A neutral selenium vacancy defect in Hg2Ge3Au4Se11 [I4/mcm] (Se-rich limit) was studied in ML-r²SCAN, where its formation energy equals 1.00 eV.
A neutral Te vacancy in ZrPd3Te4 [Pm-3n] (Te-rich) was studied in ML-r²SCAN, where its formation energy equals 1.95 eV.
Within ML-r²SCAN, a neutral carbon vacancy defect in Rh2DyB2C [I4/mmm] (C-rich limit) is found to have a formation energy of 0.36 eV.
Within ML-r²SCAN, a neutral Sc vacancy in BaScSiO4F [C2/c] (Sc-rich) is found to have a formation energy of 14.73 eV.
A neutral nickel vacancy defect in Ni6InSi4 [P-6m2] (Ni-rich limit) was studied in ML-r²SCAN, where its formation energy equals 1.14 eV.
A neutral palladium vacancy defect in HgPdPr4 [F-43m] (Pd-rich limit) was studied in ML-r²SCAN, where its formation energy equals 2.20 eV.
A neutral oxygen vacancy defect in MoBaO3 [Pm-3m] (O-rich limit) was studied in ML-r²SCAN, where its formation energy equals 5.71 eV.
Within ML-r²SCAN, a neutral Ti vacancy in TiCoRhAl [F-43m] (Ti-rich) is found to have a formation energy of 3.16 eV.
Within ML-r²SCAN, a neutral indium vacancy defect in InTi3C2 [P63/mmc] (In-rich limit) is found to have a formation energy of 2.47 eV.
A neutral copper vacancy defect in Cu3Pd2Ba3 [Cmcm] (Cu-rich limit) was studied in ML-PBEsol, where its formation energy equals 0.18 eV.
A neutral O vacancy in AgZn6Al17O32 [P-42m] (O-rich) was studied in ML-r²SCAN, where its formation energy equals 4.66 eV.
A neutral Al vacancy in AlCo3B2 [P6422] (Al-rich) was studied in ML-r²SCAN, where its formation energy equals 2.51 eV.
A neutral phosphorus vacancy defect in TaPO5 [P212121] (P-rich limit) was studied in ML-r²SCAN, where its formation energy equals 12.84 eV.
Within ML-r2SCAN+U, a neutral oxygen vacancy defect in CoMgAs2O7 [C2] (O-rich limit) is found to have a formation energy of 2.28 eV.
Within ML-r²SCAN, a neutral Mg vacancy in Tb3MgCu4Sb4As [Pnma] (Mg-rich) is found to have a formation energy of 1.01 eV.
A neutral oxygen vacancy defect in ZrThO4 [C2/c] (O-rich limit) was studied in ML-r2SCAN+U, where its formation energy equals 6.70 eV.
A neutral N vacancy in B11C12N9 [Pm] (N-rich) was studied in ML-r²SCAN, where its formation energy equals 6.71 eV.
A neutral oxygen vacancy defect in FeHoSiO5 [P31c] (O-rich limit) was studied in ML-r2SCANh, where its formation energy equals 4.32 eV.
A neutral calcium vacancy defect in CdPtCa [Pnma] (Ca-rich limit) was studied in ML-r²SCAN, where its formation energy equals 3.05 eV.
A neutral oxygen vacancy defect in MnBaO3 [R3m] (O-rich limit) was studied in ML-r2SCAN+U, where its formation energy equals 2.83 eV.
A neutral tellurium vacancy defect in Co2Zn9Mg26Na6Te27 [P-3m1] (Te-rich limit) was studied in ML-r²SCAN, where its formation energy equals 3.37 eV.
A neutral oxygen vacancy defect in RhBa3NaO6 [R-3c] (O-rich limit) was studied in ML-r²SCAN, where its formation energy equals 2.95 eV.
Within ML-r²SCAN, a neutral nitrogen vacancy defect in Ba2PN3 [C2/c] (N-rich limit) is found to have a formation energy of 3.00 eV.
A neutral Zn vacancy in Pd3Zn [Pm-3n] (Zn-rich) was studied in ML-r²SCAN, where its formation energy equals 2.59 eV.